Neither calculated nor measured, every value below is a machine-learned model's estimate of what the named method would find. Some random noise has been added.

If surrogate HSE06 is used for the vacancy-dopant cluster As3V in Si (remark: all defects neutral), the resulting total cluster binding energy is 5.40 eV.
At the surrogate HSE06 level, the defect-pair binding energy (all species neutral, positive for attraction) for an interstitial B atom paired with substitutional B at nearest-neighbour distance in Ge is about 1.83 eV.
For reference, the surrogate HSE06 pair binding energy (neutral charge states, negative if unbound) for an extra S atom between lattice sites and one C atom in place of a host Ge atom side by side in germanium is 0.86 eV.
For the pair binding energy (energy of the isolated neutral defects minus that of the neutral pair) for an interstitial Ru atom with Pd substituting for Ge as its nearest neighbour in germanium, the surrogate HSE06 value is 1.3 eV.
The surrogate HSE06 defect-pair binding energy (all species neutral, positive for attraction) for interstitial Cr adjacent to an extra F atom between lattice sites in Ge is 0.8 eV.
Method: surrogate HSE06; property: neutral binding energy (referenced to the two isolated neutral defects, positive if pairing is favoured); structure: the nearest-neighbour pair of Pt substituting for Si and F at an interstitial site in SiGe; value: 0.8 eV.
Surrogate HSE06 | interstitial Zn held at the dopant-decorated vacancy BiV in Ge (Fd-3m) (remark: all defects neutral) | binding energy of the added interstitial | 3.9 eV
Applied to an interstitial Nb atom attached to a complex of one vacancy and one B on adjoining lattice sites in silicon, surrogate HSE06 gives the interstitial trapping energy (energy before capture minus energy after, neutral charge states throughout) as 4.1 eV.
Method: surrogate HSE06; property: neutral binding energy (referenced to the two isolated neutral defects, positive if pairing is favoured); structure: an interstitial Pt atom and Zn occupying one Si site side by side in SiGe, ordered as zinc blende (the real alloy is random); value: 1.53 eV.
The value we adopt for the surrogate HSE06 defect binding energy (pair and separate parts all uncharged, positive means bound) of SiGe (F-43m) with an interstitial Al atom sitting right next to substitutional Se on the Si site is 1.7 eV.
The entry for the H-on-Ge substitution in the first coordination shell of the F interstitial in SiGe, ordered as zinc blende (the real alloy is random) records the surrogate HSE06 pairing energy (isolated neutral defects minus neutral pair, positive if bound) as 2.40 eV.
Entry for the first-neighbour pair formed by Li substituting for Ge and one O atom in place of a host Si atom in SiGe (F-43m): surrogate HSE06 neutral complex binding energy = about 3.0 eV.
Estimated interstitial trapping energy for the Sc_i defect trapped by the vacancy-dopant cluster As2V in silicon (remark: all defects neutral) (surrogate HSE06): about 3.4 eV.
Q: What is the surrogate HSE06 neutral complex binding energy for Ni at an interstitial site paired with one O atom in an interstitial position at nearest-neighbour distance in SiGe, ordered as zinc blende (the real alloy is random)? A: about 0.31 eV.
